Rough figures, taken from calculations and perturbed at random

crystal, symmetry, case, functional, remark, result
C, Fd-3m, Ge_C-V_C complex, approximate HSE, -, binding energy of the complex (isolated defects minus complex) for Ge_C× + V_C× → (Ge_C–V_C)× 6.18 eV
monoclinic HfO2, P21/c, Ba_Hf-Sn_Hf complex, approximate HSE, some electrons of Ba_Hf–Sn_Hf(-4) may be the host's own; the host may rearrange around Ba_Hf–Sn_Hf(-4), (-4/-2) thermodynamic transition level above the valence band edge 4.56 eV
β-Ga2O3, -, S_O-Si_Ga complex, approximate HSE, S_O–Si_Ga(+5) has rearranged away from the named sites; S_O–Si_Ga(+5) may not be converged; the host may rearrange around S_O–Si_Ga(+5); S_O(+4) may not be converged; the host may rearrange around S_O(+4), binding energy of the complex (isolated defects minus complex) for S_O•••• + Si_Ga• → (S_O–Si_Ga)••••• -1.74 eV
zincblende InP, F-43m, Si_In-Si_In complex, approximate HSE, -, binding energy of the complex (isolated defects minus complex) for neutral pair from neutral constituents -0.61 eV
4H-SiC, -, P_Si-C_i complex, approximate HSE, -, binding energy of the complex (isolated defects minus complex) for P_Si• + C_i× → (P_Si–C_i)• 0.26 eV
α-Al2O3, R-3c, C on Al's site next to Ga on Al's site, approximate HSE, C_Al–Ga_Al(-1) has rearranged away from the named sites, binding energy of the complex (isolated defects minus complex) for C_Al′ + Ga_Al× → (C_Al–Ga_Al)′ 0.45 eV
wurtzite GaN, -, Mg_Ga-V_N complex, approximate HSE, -, binding energy of the complex (isolated defects minus complex) for neutral pair from neutral constituents 4.15 eV
AlAs, F-43m, "Al-vacancy-assisted migration of Al-site Mg, zinc-blende, 4- charge state", approximate r²SCAN, "The guest and the vacancy have formal charges of one sign, so they may repel, and be kept together only by the definition; In r2SCAN a form with the empty site further from the guest, or the host further rearranged, lies up to 0.3 eV below the lowest compact form; The r2SCAN search in 216 sites also met a path whose top is at only about 1.5 eV", 3D migration energy barrier Em 1.68 eV
monoclinic ZrO2, -, N_O-Ti_Zr complex, approximate HSE, -, binding energy of the complex (isolated defects minus complex) for N_O•• + Ti_Zr× → (N_O–Ti_Zr)•• 0.71 eV
wurtzite AlN, P63mc, interstitial H next to interstitial H, approximate HSE, -, (-2/0) thermodynamic transition level above the valence band edge 4.28 eV